# Properties predicted by machine learning for real and hypothetical materials (not calculations)

| crystal | functional | remark | formation energy [eV/atom] |
|---|---|---|---|
| amorphous Mg53Ti30Fe11Ni6 | ML-r2SCAN meta-GGA | a learned potential made the glass | 0.1 |
| amorphous Te41Ge23Si36 | ML-r2SCAN+rVV10 | a learned potential made the glass | 0.1 |
| amorphous Zn76Ag16W8 oxide | ML-r2SCAN+rVV10 | a learned potential made the glass | -1.5 |
| glassy Sn0.09Ge0.42Te0.49 | ML-r2SCAN+rVV10 | a learned potential made the glass | 0.0 |
| glassy Ge0.29Sb0.58S0.13 | ML-r2SCAN+rVV10 | a learned potential made the glass | 0.1 |
| glassy aluminum yttrium silicon hafnium oxynitride (Y/(Al+Y+Si+Hf) = 0.3, Si/(Al+Y+Si+Hf) = 0.13, Hf/(Al+Y+Si+Hf) = 0.09, N/(N+O) = 0.19) | ML-r2SCAN+rVV10 | a learned potential made the glass | -3.0 |
| amorphous Zr66Sr34 oxynitride with 27% N | ML-r2SCAN+rVV10 | a learned potential made the glass | -3.0 |
| glassy Sn0.39B0.09Te0.52 | ML-r2SCAN+rVV10 | a learned potential made the glass | -0.1 |
| glassy Te0.58Ge0.28Zr0.14O2 | ML-r2SCAN+rVV10 | a learned potential made the glass | -1.6 |
| glassy Bi0.5Te0.17Se0.33 | ML-r2SCAN+rVV10 | a learned potential made the glass | -0.2 |
| amorphous Sr65P19Al16 oxide | ML-r2SCAN+rVV10 | a learned potential made the glass | -3.2 |
| amorphous Sn75Ta25 oxide | ML-r2SCAN+rVV10 | a learned potential made the glass | -2.1 |
| glassy Sn0.17Si0.22S0.61 | ML-r2SCAN+rVV10 | a learned potential made the glass | -0.6 |
| amorphous Zr34La32Hf22Y12 oxide | ML-r2SCAN+rVV10 | a learned potential made the glass | -3.8 |
| glassy Si0.46Mg0.41P0.08K0.05O1.555 | ML-r2SCAN+rVV10 | a learned potential made the glass | -2.9 |
| melt-quenched amorphous Zr0.61Ni0.39 | ML-r2SCAN meta-GGA | a learned potential made the glass | -0.2 |
| amorphous Si63Ge24Fe13 oxide | ML-r2SCAN+rVV10 | a learned potential made the glass | -2.6 |
| amorphous Al42Li37Hf16Si5 oxide | ML-r2SCAN+rVV10 | a learned potential made the glass | -3.1 |
| glassy In0.17Sb0.06Te0.23Se0.54 | ML-r2SCAN+rVV10 | a learned potential made the glass | -0.2 |
| amorphous Hf56Cu44 oxide | ML-r2SCAN+rVV10 | a learned potential made the glass | -2.9 |
| melt-quenched amorphous W0.62Al0.08C0.3 | ML-r2SCAN meta-GGA | a learned potential made the glass | 0.2 |
| glassy In0.86Sn0.1Ga0.04Ox | ML-r2SCAN+rVV10 | a learned potential made the glass | -1.8 |
| amorphous Te74Ir26 oxide | ML-r2SCAN+rVV10 | a learned potential made the glass | -1.1 |
| melt-quenched amorphous Zr0.39Fe0.26B0.13P0.22 | ML-r2SCAN meta-GGA | a learned potential made the glass | -0.6 |